- BAs (001)–Ga interface: ML-r2SCAN areal energy density of the interface 0.57 J/m^2
- H-terminated diamond (110)–Ca5Ag3 interface: ML-r2SCAN areal energy density of the interface -0.32 J/m^2
- GaP (001)–ZrSi2 interface: ML-r2SCAN areal energy density of the interface 0.14 J/m^2
- α-Ga2O3 (11-20)–Hf5Ga3 interface: ML-r2SCAN areal energy density of the interface -3.64 J/m^2